# Estimates from a network trained on simulations (not simulated directly)

formula & space group & system & functional & remark & result \\
\hline
Y(0001) on SrF2(111) (fluorite structure) & - & - & ML-r2SCAN+rVV10 with HSE06 band edges & - & electron injection barrier 1.61 eV \\
Al$_{0.25}$Ga$_{0.75}$As$_{0.8125}$P$_{0.1875}$/Al$_x$Ga$_{1-x}$As (x = 0.875) heterostructure on InP(110) & - & - & ML-HSE06 with spin–orbit coupling & this method failed a lab check & conduction band step from Al$_{0.25}$Ga$_{0.75}$As$_{0.8125}$P$_{0.1875}$ to Al$_{0.875}$Ga$_{0.125}$As 0.43 eV \\
CsCaSiClO$_3$F$_2$ & No. 189 & - & ML-r²SCAN & - & static ε$_r$ 6.04 \\
Pa$_2$SnS$_6$ & No. 15 & - & ML-r2SCAN+rVV10 & without LO-TO splitting & top zone-centre optical mode 357 cm-1 \\
Ag$_2$SnTe$_3$ & No. 164 & - & ML-r2SCAN+rVV10 & - & B$_0$ 61 GPa \\
Zn$_{15}$PdSn$_8$O$_{32}$ & No. 12 & - & ML-r2SCANh & - & static ε$_r$ 10.8 \\
(120) MgSi$_3$C$_2$N$_2$ surface & No. 31 & - & ML-r²SCAN & - & E$_{vac}$ − E$_{VBM}$ 4.74 eV \\
Na2PtO2 & Immm & - & ML-r²SCAN & - & electron effective mass m* 1.07 m0 \\
In0.9375Ga0.0625As/Ga0.25Al0.75As on ZnS0.375Te0.625(110) & - & - & ML-HSE06 with spin–orbit coupling & this method failed a lab check & valence band step from Ga$_{0.25}$Al$_{0.75}$As to In$_{0.9375}$Ga$_{0.0625}$As 0.54 eV \\
amorphous silicon tantalum titanium oxynitride (Ta/(Si+Ta+Ti) = 0.21, Ti/(Si+Ta+Ti) = 0.12, N/(N+O) = 0.22) & - & - & an ML model of a learned potential & - & density 3.67 g/cc \\
CsGa$_3$Sb$_2$Te$_2$ & No. 119 & - & ML-r2SCAN+rVV10 & - & ΔE$_f$ -0.47 eV/atom \\
Pb(111) (Fm$\bar{3}$m) contact on FeSe$_2$(010) (Pnnm) & - & - & ML-r2SCAN+rVV10 with HSE06 band edges & this method failed a lab check & electron injection barrier 1.39 eV \\
MnCoSi & No. 129 & - & ML-r²SCAN & - & plasma frequency ω$_p$ 3.24 eV \\
HfMn2SnO6 & P1 & - & ML-r2SCAN+U & - & m$_h$ 5.4 m0 \\
K3Sr2PaO6 & C2/m & at 300 K & ML-r²SCAN & - & κ$_{lat}$ without phonon-isotope scattering 3.8 W/(m·K) \\
(111) Dy$_3$PbC surface & No. 221 & - & an ML model of the study of adsorption in HSE06 (starting from r2SCAN's structures) & - & O adsorption energy (HSE06) -3.24 eV \\